Predictions of a model fitted to DFT for possibly hypothetical materials (not first-principles results)

Calculations on the (100) surface of LiInSi2As4 (I-42m) with ML-r2SCAN meta-GGA yield an ionization potential of 4.91 eV.

Calculations on the Ba1 In2 S2 Te2(011) surface (Cccm, No. 66) with ML-r2SCAN+rVV10 yield an ionization potential of 6.02 eV.

With ML-r2SCAN meta-GGA, we obtain for the N4 Ti1 Zr2(510) surface (Cmc21, No. 36) an ionization potential of 4.86 eV.

Calculations on the Ga2 O5 Ta1(001) surface (P21212, No. 18) with ML-r2SCAN meta-GGA yield an ionization potential of 6.18 eV.

Calculations on the Mn1 O3 Zr1(100) surface (C2/m, No. 12) with ML-r2SCAN meta-GGA yield an ionization potential of 4.74 eV.

Calculations on the As2 Rb2 Zr1(021) surface (Ibam, No. 72) with ML-r2SCAN meta-GGA yield an ionization potential of 2.71 eV.

Calculations on the La2 Mn1 S4(100) surface (Cmc21, No. 36) with ML-r2SCAN meta-GGA yield an ionization potential of 5.28 eV.

With ML-r2SCAN+rVV10, we obtain for the (110) surface of In2SbP (I-42d) an ionization potential of 5.05 eV.

Calculations on the B3 S10 Tl3(110) surface (P-1, No. 2) with ML-r2SCAN+rVV10 yield an ionization potential of 5.22 eV.

With ML-r2SCAN meta-GGA, we obtain for the O9 Ta2 Ti2(110) surface (P2/m, No. 10) an ionization potential of 7.45 eV.

With ML-r2SCAN meta-GGA, we obtain for the Co1 F9 Sc2(01-13) surface (P-3m1, No. 164) an ionization potential of 9.01 eV.

Calculations on the seleninyl fluoride(100) surface (P21, No. 4) with ML-r2SCAN+rVV10 yield an ionization potential of 8.61 eV.

Calculations on the (001) surface of LaY3Pa4O16 (P-4m2) with ML-r2SCAN meta-GGA yield an ionization potential of 6.06 eV.

Calculations on the Cs3 Nb1 Te4(100) surface (I-43m, No. 217) with ML-r2SCAN+rVV10 yield an ionization potential of 4.57 eV.

With ML-r2SCAN+rVV10, we obtain for the (10-10) surface of Cs5LiAs2 (P63/mmc) an ionization potential of 1.72 eV.

Calculations on the Mo1 O6 Pr2(010) surface (Pmn21, No. 31) with ML-r2SCAN+U+rVV10 (remark: 4f levels left out) yield an ionization potential of 6.45 eV.

Calculations on the Rh1 Sb1 Te1(100) surface (P213, No. 198) with ML-r2SCAN meta-GGA yield an ionization potential of 4.92 eV.

Calculations on the hafnium germanate(011) surface (P1, No. 1) with ML-r2SCAN meta-GGA yield an ionization potential of 7.27 eV.

Calculations on the silver(II) hexafluoroantimonate(001) surface (P-1, No. 2) with ML-r2SCAN+D4 yield an ionization potential of 9.99 eV.

Calculations on the As2 Sr2 Zn1(010) surface (Ibam, No. 72) with ML-r2SCAN+rVV10 yield an ionization potential of 3.15 eV.

With ML-r2SCAN meta-GGA, we obtain for the Ba1 Be1 O2(110) surface (C2/m, No. 12) an ionization potential of 3.84 eV.

Calculations on the Cl1 O3 S1 Tb1(100) surface (Pnma, No. 62) with ML-r2SCAN+rVV10 (remark: 4f levels left out) yield an ionization potential of 7.66 eV.

Calculations on the K3 O7 Si2 Y1(10-10) surface (P63/mcm, No. 193) with ML-r2SCAN meta-GGA yield an ionization potential of 4.13 eV.

Calculations on the (010) surface of ZnSiAsSb (Cc) with ML-r2SCAN+rVV10 yield an ionization potential of 5.01 eV.

Calculations on the (101) surface of AlAsTe (Pnma) with ML-r2SCAN+rVV10 yield an ionization potential of 5.04 eV.

With ML-r2SCAN meta-GGA, we obtain for the Cs1 Sc1 Se2(10-14) surface (R-3m, No. 166) an ionization potential of 4.30 eV.

With ML-r2SCAN meta-GGA, we obtain for the As4 In6 Se4 Zn1(110) surface (F-43m, No. 216) an ionization potential of 5.38 eV.

With ML-r2SCAN+D4, we obtain for the Ge2 Sc2 Se5(0001) surface (P-3m1, No. 164) an ionization potential of 5.79 eV.

Calculations on the Al1 Na2 P2 Te2(110) surface (P42/m, No. 84) with ML-r2SCAN+rVV10 yield an ionization potential of 3.97 eV.

With ML-r2SCAN meta-GGA, we obtain for the As2 Ba3 O9 Sr1(001) surface (P-1, No. 2) an ionization potential of 4.63 eV.

Calculations on the Na2 O6 Te1 Ti1(110) surface (P2/c, No. 13) with ML-r2SCAN meta-GGA yield an ionization potential of 6.02 eV.

Calculations on the (01-1) surface of Ba12Zn3Se5S10 (P-1) with ML-r2SCAN+rVV10 yield an ionization potential of 4.37 eV.